Surrogate-model predictions

- zinc-blende GaAs, Cd_Ga-Zn_Ga complex: surrogate HSE06 energy gain upon Cd_Ga(-1) + Zn_Ga(-1) → Cd_Ga–Zn_Ga(-2) -0.3 eV
- wurtzite ZnO (space group P63mc), As in place of one Zn atom next to a Be_i interstitial: surrogate HSE06 binding energy for all-neutral constituents 0.24 eV
- wurtzite AlN (space group P63mc), first-neighbour pair formed by As substituting for N and the N interstitial: ML-HSE06 binding energy of the +3 complex 1.48 eV
- beta-Si3N4, S_N-Be_i pair: ML-predicted HSE06 energy gain upon S_N(+1) + Be_i(0) → S_N–Be_i(+1) 0.78 eV
- HfZrO4 (space group Pc), P on O's site next to Ta on Hf's site, an ordered alloy: ML-HSE06 binding energy of the +2 complex 0.28 eV
- α-Al2O3, nearest-neighbor pair of an O_i interstitial and substitutional Fe on the Al sublattice: ML-predicted HSE06 energy gain upon Fe_Al(-2) + O_i(-2) → Fe_Al–O_i(-4) -0.55 eV
- InGaZnO4 (space group P2/m), N on O's site next to Sb on Zn's site, an ordered alloy: estimated HSE06 binding energy of the +2 complex 1.78 eV
- m-ZrO2, Ga on the Zr sublattice immediately neighbouring W substituting for Zr: ML-estimated HSE06 pair binding energy (Ga_Zr(-1) + W_Zr(0) → Ga_Zr–W_Zr(-1)) 0.15 eV
- tetragonal SrTiO3, Fe at a site normally held by Ti immediately neighbouring Se on the O sublattice: ML-predicted HSE06 pair binding energy for a Fermi level at the conduction band's bottom 0.32 eV
- GaP (gallium monophosphide), pair made of a carbon atom occupying a phosphorus lattice site and interstitial vanadium: ML-estimated hybrid DFT (HSE06) binding energy (positive if they attract) (C_P(-1) + vanadium_i(+1) → C_P–vanadium_i(0)) 0.76 eV
- 4H-silicon carbide (space group P63mc, No. 186), complex formed by a vanadium dopant on a silicon site and a potassium dopant on a silicon site: ML-DFT-HSE06 pair binding energy (neutral defects, energy released on pairing) 1.41 eV
- zinc-blende GaSb, first-neighbour pair formed by a vacancy on the Ga sublattice and one Ta atom in place of a host Ga atom: estimated HSE06 association energy for Ta_Ga(0) + v_Ga(-2) → Ta_Ga–v_Ga(-2) 0.13 eV
- diamond-cubic Ge, one C atom in place of a host Ge atom and Te substituting for Ge side by side: ML-predicted HSE06 binding energy, neutral complex from neutral partners 0.42 eV
- h-BN, I on the N sublattice immediately neighbouring the Ni interstitial: estimated HSE06 binding energy (positive if they attract) (between neutral defects) 1.92 eV
- wurtzite GaN, nearest-neighbor pair of lutetium on the gallium site and an indium atom occupying a gallium site: ML-estimated HSE06 binding energy associated with In_Ga(0) + Lu_Ga(0) → In_Ga–Lu_Ga(0) -0.04 eV
- 2H-MoS2, C_S substitution next to a La_Mo substitution: ML-estimated HSE06 energy released by the reaction C_S(0) + La_Mo(-1) → C_S–La_Mo(-1) 0.67 eV